Surrogate-model predictions

estimated HSE06 predicts that P on O's site next to Si on Zr's site in m-ZrO2 (remark: shallow levels aren't counted) has a transition level above valence band (+3/-1) of 2.83 eV.

surrogate HSE06 predicts that iodine at an oxygen site next to niobium in place of one tin atom in rutile SnO2 (P42/mnm) (remark: shallow levels aren't counted) has a thermodynamic charge transition level (+4/+2) from the valence band of 0.2 eV.

ML-estimated HSE06 gives Al replacing a B atom paired with a W atom occupying a B site in cubic BN (remark: shallow levels aren't counted) a ε(+1/0) above the valence band maximum of 4.22 eV.

ML-predicted HSE06 gives the C-on-O substitution and Ta occupying one Si site on neighbouring sites in orthorhombic Si2N2O (remark: shallow levels aren't counted) a transition level above valence band (0/-1) of 2.91 eV.

surrogate HSE06 predicts that the Te-on-O substitution next to Mg at a site normally held by Zr in HfZrO4 (Pc) (an ordered alloy) (remark: shallow levels aren't counted) has a location of ε(+4/+2) above the valence band edge of 1.55 eV.

ML-HSE06 gives a complex of calcium on the zinc site and silicon replacing a selenium atom in zinc-blende ZnSe (remark: shallow levels aren't counted) a +2/0 level relative to the VBM of 0.28 eV.

ML-HSE06 predicts that a C interstitial beside a Cl_O substitution in Cu2O (Pn-3m) (remark: shallow levels aren't counted) has a (0/-1) level measured from the valence band maximum of 1.04 eV.

surrogate HSE06 predicts that C on O's site next to Nb on Al's site in α-Al2O3 (remark: shallow levels aren't counted) has a +2/+1 level relative to the VBM of 2.15 eV.

ML-estimated HSE06 predicts that a Ta_Zn substitution beside a Si atom occupying a Zn site in B4 ZnO (remark: shallow levels aren't counted) has a ε(+4/+3) referenced to the valence band edge of 1.46 eV.

estimated HSE06 gives Ag on Si's site next to C on Si's site in diamond cubic Si (remark: shallow levels aren't counted) an energy of the 0/-1 transition above the valence band top of 0.65 eV.

ML-predicted HSE06 predicts that a complex of Lu on the Ga site and S at an O site in β-Ga2O3 (remark: shallow levels aren't counted) has a +2/0 level, VBM-referenced of 1.69 eV.

surrogate HSE06 gives the Y_Hf substitutional defect immediately neighbouring the Cu_Hf substitutional defect in monoclinic HfO2 (remark: shallow levels aren't counted) a transition level above valence band (-2/-3) of 2.32 eV.

surrogate HSE06 gives the Ge_In-Mn_In pair in c-In2O3 (remark: shallow levels aren't counted) a (+2/+1) level measured from the valence band maximum of 1.19 eV.

surrogate HSE06 gives a complex of As at an Al site and Li substituting for Al in wurtzite AlN (remark: shallow levels aren't counted) a ε(+2/+1) above the valence band maximum of 0.2 eV.

estimated HSE06 gives Al in place of one Zn atom paired with a Ga atom at an interstitial site in crystalline InGaZnO4, with Ga and Zn ordered in rows (remark: shallow levels aren't counted) a +2/0 level, VBM-referenced of 2.92 eV.

estimated HSE06 gives the nearest-neighbour pair of interstitial N and the Sc_Cd substitutional defect in zinc-blende CdTe (remark: shallow levels aren't counted) a +2/+1 thermodynamic level (from VBM) of 0.06 eV.